Compound  Symmetry  Method  Result
orthorhombic Gd2Ge2Se  Immm, No. 71  ML-DFT (r2SCAN)  imaginary part of the interband dielectric function at 1.25 eV 15.4
P3_121 Te (10-10)/Imma Ca3GeO (121) stack  -  ML-r²SCAN+rVV10  shortest film–substrate distance 2.60 Å
tetragonal Al5AuPt2  I4/mmm, No. 139  ML-DFT (r2SCAN)  imaginary part of the interband dielectric function at 3 eV 11.2
hexagonal F4RbSb  P-62m, No. 189  ML-DFT (r2SCAN)  longitudinal g_max 218 mV m/N
orthorhombic Pd8S2Sc  Immm, No. 71  ML-DFT (r2SCAN)  imaginary part of the interband dielectric function at 0.5 eV 53
orthorhombic BTa2Y  Cmcm, No. 63  ML-DFT (r2SCAN)  imaginary part of the interband dielectric function at 1.5 eV 24.0
RbGdCdSe3  Cmcm  ML-r²SCAN+rVV10 shifted to the HSE06 gap  birefringence at 589 nm 0.168
hexagonal BaInPd2  P6_3/mmc, No. 194  ML-DFT (r2SCAN)  ωp,min 2.40 eV
SrMgMnTe3  P21/m  ML-r²SCAN+rVV10  single-crystal elastic constant C12 24 GPa
orthorhombic CaS6SrTi2  Pmc2_1, No. 26  ML-DFT (r2SCAN)  vibrational Helmholtz energy A_vib at 298 K -7 meV atom⁻¹
monoclinic Cr2NbS4Se2Zn  Pm, No. 6  ML-DFT (r2SCAN)  highest polar LO phonon frequency 393 cm⁻¹
orthorhombic BrF2RbZn  Cmcm, No. 63  ML-r²SCAN+rVV10  predicted smallest direct gap including spin–orbit coupling (SOC) 4.17 eV